Machine-learning estimates for materials that may not exist (not simulated directly)

| formula | space group | system | theory | remark | result |
|---|---|---|---|---|---|
| trigonal Bi2Ca2Se5 | P-3m1, trigonal | platinum incorporated on the calcium sublattice (Pt(Ca)) | ML-HSE06 | further charges may be stable | (+/0) charge transition level above the VBM 0.4 eV |
| melt-quenched amorphous 85TiO₂-8SiO₂-7ZrO₂ (mol%) | - | - | ML-r2SCAN+rVV10 | a learned potential made the glass | formation energy relative to the pure elements -3.3 eV/atom |
| Pnma CoB(210)/R-3c FeBO3(0001) Schottky contact | - | - | ML-r2SCAN+rVV10 with HSE06 band edges | this method failed a lab check | n-type Schottky barrier height 1.1 eV |
| amorphous Si43Nb29B28 oxynitride with 42% N | - | - | ML-r2SCAN with HSE06's shift | a learned potential made the glass; this method failed a lab check | estimated Tauc band gap 3.4 eV |
| trigonal PbSn3Ga4O13 | P3, trigonal | vanadium incorporated on the gallium sublattice | an ML model of the study of a defect (r2SCAN, against HSE06's band edges) | further charges may be stable | defect formation energy E_f (EF at midgap, most favorable chemical potentials) -0.1 eV |
| amorphous Fe65Si27La8 oxynitride with 27% N | - | - | ML-r²SCAN | a learned potential made the glass | static dielectric constant ε0 14 |
| EuSbO2Br | Cmcm | (130) surface, from the bulk band edges | ML-r²SCAN | - | valence band maximum below the vacuum level 3.4 eV |
| orthorhombic Sr2Na3SbO6(111) surface | Fddd, orthorhombic | - | ML-RPBE | - | ΔE_CO* (RPBE) -0.8 eV |
| AgCoO2 | R-3m | interstitial Ag | ML-r2SCAN with HSE06 band edges | further charges may be stable | (+/0) charge transition level above the VBM 2.2 eV |
| tetragonal copper aluminum telluride | I-42d, tetragonal | - | ML-r2SCANh | - | εs 9 |
| monoclinic SnZnBaSe4 | P2_1, monoclinic | - | ML-r²SCAN | without LO-TO splitting | maximum zone-center phonon frequency (no LO-TO splitting) 264 cm-1 |
| amorphous Fe62P10Ge17B11 | - | - | ML-r²SCAN | a learned potential made the glass; the modulus is about 15% above a fully relaxed glass's | E-modulus 133 GPa |
| amorphous In47As25Nb17Si11 oxide | - | - | ML-r²SCAN | a learned potential made the glass | static dielectric constant ε0 13 |
| In2AlF5 | I4mm | - | ML-HSE06 | - | estimated VBM–CBM gap 3.3 eV |
| orthorhombic C27H24FeN2 | Cmcm, orthorhombic | - | ML-r2SCAN+rVV10 | - | hole effective mass mp* 17 m₀ |
| Br in Co at 500 K | - | - | ML-r²SCAN | - | ΔG_seg (bulk → GB) -1.2 eV |
| orthorhombic PtRuP | Pnma, orthorhombic | - | ML-r²SCAN | - | bulk modulus 245 GPa |
| monoclinic K3Fr2Cl5 | C2/m, monoclinic | - | ML-r2SCAN+rVV10 | - | estimated VBM–CBM gap 5.2 eV |
| Y3SeS2 | Pm | - | ML-r²SCAN | - | E_f -2.2 eV/atom |
| BaGa2ZrO6 | R3 | - | ML-DD-r2SCANH with spin-orbit coupling | - | estimated VBM–CBM gap 6.1 eV |
| amorphous Mg42Ta27Si20Al11 oxynitride with 40% N | - | - | ML-HSE06 | a learned potential made the glass | estimated bandgap with tail states 3.7 eV |
| triclinic AlHoBa2S5 | P-1, triclinic | - | ML-r2SCAN and r2SCAN+rVV10 | - | εs 12 |
| AgCrSnSe3 | C2/c | at 300 K | ML-r²SCAN | - | phonon thermal conductivity of the isotopically pure crystal 1.1 W/m·K |
| rhombohedral ZnPt8Rb2(0001) surface | R-3m, rhombohedral | - | ML-r²SCAN | - | surface formation energy 0.6 J/m2 |